Estimates, from a fitted model

# ML-estimated bandgap [eV]; ML-estimated average atomic volume [Å³]; ML-estimated bulk modulus [GPa]; ML-estimated thermal conductivity k [W/m·K]
ZnAsSe3, 1.78 24 32 1.29
Fe7Li4K3O14, 2.49 13.1 74 4.85
Sr2Ni0.58Zn0.42TeO6, 3.80 12.5 140 2.19
Rb3La2CsTe5, 2.29 44 17 0.63
Ir0.58Rh0.342Cr0.018Se2, 0.58 18.9 110 3.22
La2O2MnN2, 1.15 14.3 130 3.51
MgHf2V2S10, 1.01 20 44 2.06
Nb2Rb3PSe11, 1.54 30 17 0.67
Ba2MgFe6Se12, 0.52 24 31 1.61
AgNdS2, 2.15 22 66 1.01
Ru2Ho3LiSe8F2, 0.65 20 66 1.01
K0.1Cs0.9Nb3O8, 3.55 15.4 90 1.68
BaBP0.06As0.94O5, 5.44 13.6 80 2.61
BaGa2SnSe5.52S0.48, 2.15 28 34 0.56
BaGe0.5Ti0.5S3, 1.26 25 42 0.57
Si2H6Se0.8Ta0.2, 3.60 14.0 9 4.04
Ge0.1S0.2Pb0.8Se0.9, 0.80 29 30 0.420
FeGeS [P21/c, monoclinic], 0.32 14.6 100 6.4
Mg0.8Ca0.2O [Fm-3m, cubic], 7.10 10.3 150 11.7
Cs2AgBi0.41Sb0.59Br6, 2.14 36 23 0.335
Fe0.14Zn0.86Se, 2.40 23 60 3.67
Cd6Sm2K2Te3Se7, 1.82 30 33 0.78
LuKI4, 4.00 42 12 0.63
NaGdSiS4, 3.66 23 38 1.31
Cs2Cd0.09Hg5.91Se7, 1.12 31 30 0.375
BaAu1.9Na0.1S2, 2.23 26 40 0.77
Ca0.95Fe0.05Sb4O11, 3.57 12.3 150 5.2
HfSr4N4, 1.68 19.5 79 2.16
Li2TeSiO6, 5.12 10.0 100 4.19
TiK8Si6O18, 4.63 15.3 52 1.83
Ag3TiS4, 1.69 23 37 0.73
YAs4HS12, 2.35 24 17 1.56